Properties predicted by machine learning

## SrHfO3/SrSnO3, strained to LaAlO3 (001)
an ML model of a dielectric-dependent hybrid+SOC results
remark: this method failed a lab check
VBO (first layer relative to the second layer): 0.40 eV

## Pb0.5Sr0.5HfO3/NaSbO3, strained to SrTiO3 (001)
an ML model of a dielectric-dependent hybrid+SOC results
remark: this method failed a lab check
VBO (first layer relative to the second layer): 1.71 eV

## Ba0.5Sr0.5Zr0.5Sn0.5O3/Ba0.5Pb0.5Zr0.5Hf0.5O3, strained to Ba0.5Pb0.5Zr0.5Hf0.5O3 (001)
an ML model of a dielectric-dependent hybrid+SOC results
remark: this method failed a lab check
VBO (first layer relative to the second layer): -0.91 eV

## PbTiO3/Sr0.5Ba0.5TiO3, strained to SrTiO3 (001)
an ML model of a dielectric-dependent hybrid+SOC results
remark: this method failed a lab check
VBO (first layer relative to the second layer): 0.89 eV

## CaHfO3/CaSnO3 on AgNbO3(001)
an ML model of a dielectric-dependent hybrid+SOC results
remark: this method failed a lab check
VBO (first layer relative to the second layer): 0.44 eV

## β-Ga0.5Al1.5O3/β-Al0.25In0.25Ga1.5O3, strained to β-Al0.5Ga1.5O3 (001)
an ML model of a dielectric-dependent hybrid+SOC results
remark: this method failed a lab check
VBO (first layer relative to the second layer): -0.33 eV

## NaTa0.25Sb0.75O3/KTaO3 on PrScO3(001)
an ML model of a dielectric-dependent hybrid+SOC results
remark: this method failed a lab check
VBO (first layer relative to the second layer): -0.29 eV

## KTaO3/Sr0.5Ba0.5HfO3, strained to SrTiO3 (001)
an ML model of a dielectric-dependent hybrid+SOC results
remark: this method failed a lab check
VBO (first layer relative to the second layer): 0.01 eV

## Bi0.5Y0.5ScO3/Sr0.5Ba0.5HfO3, strained to PrScO3 (001)
an ML model of a dielectric-dependent hybrid+SOC results
remark: this method failed a lab check
VBO (first layer relative to the second layer): 1.35 eV

## β-In0.25Al0.75GaO3/β-Al1.25In0.25Ga0.5O3, strained to β-Al0.5In0.5GaO3 (001)
an ML model of a dielectric-dependent hybrid+SOC results
remark: this method failed a lab check
VBO (first layer relative to the second layer): 0.21 eV

## β-Al0.25In0.25Ga1.5O3/β-Ga1.5Al0.5O3, strained to β-In0.5Ga1.5O3 (010)
an ML model of a dielectric-dependent hybrid+SOC results
remark: this method failed a lab check
VBO (first layer relative to the second layer): -0.08 eV

## β-Ga2O3/β-AlGa0.75In0.25O3, strained to β-Al0.25Ga1.75O3 (−201)
an ML model of a dielectric-dependent hybrid+SOC results
remark: this method failed a lab check
VBO (first layer relative to the second layer): 0.03 eV

## K0.5Na0.5Ta0.75Nb0.25O3/BiY0.5Al0.5O3, strained to Sr0.5Pb0.5TiO3 (001)
an ML model of a dielectric-dependent hybrid+SOC results
remark: this method failed a lab check
VBO (first layer relative to the second layer): -0.69 eV

## La0.5Bi0.5GaO3/KNb0.75Sb0.25O3 on SrSnO3(001)
an ML model of a dielectric-dependent hybrid+SOC results
remark: this method failed a lab check
VBO (first layer relative to the second layer): 0.62 eV

## NaSbO3/BiGaO3 on KTaO3(001)
an ML model of a dielectric-dependent hybrid+SOC results
remark: this method failed a lab check
VBO (first layer relative to the second layer): -1.45 eV

## BaZrO3/SrHf0.75Sn0.25O3 on Ba0.5Pb0.5SnO3(001)
an ML model of a dielectric-dependent hybrid+SOC results
remark: this method failed a lab check
VBO (first layer relative to the second layer): 0.18 eV

## Sr0.5Pb0.5SnO3/KTa0.75Nb0.25O3 on KNbO3(001)
an ML model of a dielectric-dependent hybrid+SOC results
remark: this method failed a lab check
VBO (first layer relative to the second layer): 0.59 eV

## Ca0.5Sr0.5HfO3/Pb0.5Ba0.5HfO3, strained to AgNbO3 (001)
an ML model of a dielectric-dependent hybrid+SOC results
remark: this method failed a lab check
VBO (first layer relative to the second layer): -0.91 eV

## KSb0.5Ta0.5O3/KTaO3, strained to SrHf0.75Ti0.25O3 (001)
an ML model of a dielectric-dependent hybrid+SOC results
remark: this method failed a lab check
VBO (first layer relative to the second layer): -0.32 eV

## β-Ga1.5In0.5O3/β-Al0.75In0.5Ga0.75O3, strained to β-Ga2O3 (−201)
an ML model of a dielectric-dependent hybrid+SOC results
remark: this method failed a lab check
VBO (first layer relative to the second layer): 0.04 eV

## β-Ga1.75In0.25O3/β-Ga0.75Al1.25O3, strained to β-Al0.25In0.25Ga1.5O3 (010)
an ML model of a dielectric-dependent hybrid+SOC results
remark: this method failed a lab check
VBO (first layer relative to the second layer): 0.02 eV

## β-Y2O3/β-Al1.5Ga0.5O3 on β-Al0.25In0.25Ga1.5O3(−201)
an ML model of a dielectric-dependent hybrid+SOC results
remark: this method failed a lab check
VBO (first layer relative to the second layer): 0.39 eV

## PbTi0.5Sn0.5O3/ScLuO3, strained to KNbO3 (001)
an ML model of a dielectric-dependent hybrid+SOC results
remark: this method failed a lab check
VBO (first layer relative to the second layer): 0.36 eV

## Pb0.5Sr0.5HfO3/LaScO3, strained to KTa0.75Nb0.25O3 (001)
an ML model of a dielectric-dependent hybrid+SOC results
remark: this method failed a lab check
VBO (first layer relative to the second layer): 0.71 eV

## Bi0.5Y0.5ScO3/PbTi0.75Zr0.25O3, strained to Sr0.5Pb0.5Sn0.5Ti0.5O3 (001)
an ML model of a dielectric-dependent hybrid+SOC results
remark: this method failed a lab check
VBO (first layer relative to the second layer): -0.06 eV

## La0.5Y0.5Al0.5In0.5O3/SrSnO3, strained to NdGaO3 (001)
an ML model of a dielectric-dependent hybrid+SOC results
remark: this method failed a lab check
VBO (first layer relative to the second layer): 0.59 eV

## BaSnO3/YLu0.5Sc0.5O3, strained to PrScO3 (001)
an ML model of a dielectric-dependent hybrid+SOC results
remark: this method failed a lab check
VBO (first layer relative to the second layer): -1.02 eV

## NaSbO3/Pb0.5Ba0.5HfO3, strained to SrTiO3 (001)
an ML model of a dielectric-dependent hybrid+SOC results
remark: this method failed a lab check
VBO (first layer relative to the second layer): -1.45 eV

## La0.5Bi0.5LuO3/Y0.5Bi0.5ScO3 on KTaO3(001)
an ML model of a dielectric-dependent hybrid+SOC results
remark: this method failed a lab check
VBO (first layer relative to the second layer): 0.13 eV

## PbSnO3/KNb0.75Ta0.25O3, strained to SrTiO3 (001)
an ML model of a dielectric-dependent hybrid+SOC results
remark: this method failed a lab check
VBO (first layer relative to the second layer): 0.63 eV

## β-In0.5Al1.5O3/β-Al1.25In0.25Ga0.5O3, strained to β-Ga2O3 (001)
an ML model of a dielectric-dependent hybrid+SOC results
remark: this method failed a lab check
VBO (first layer relative to the second layer): -0.05 eV

## NaNbO3/PbSn0.25Ti0.75O3 on BaTiO3(001)
an ML model of a dielectric-dependent hybrid+SOC results
remark: this method failed a lab check
VBO (first layer relative to the second layer): -0.82 eV